Surrogate-model predictions

Crystal & Functional & Remark & Interfacial cleavage energy [J m-2] \\
\hline
interface between Au(001) and α-cristobalite-type SiO$_{2}$(001) & ML-predicted r²SCAN+rVV10 & this method failed a lab check: a work of adhesion's change between two substrates & 1.2 \\
interface between Ir(001) and InTaO$_{4}$(010) & ML-predicted r²SCAN+rVV10 & this method failed a lab check: a work of adhesion's change between two substrates & 1.7 \\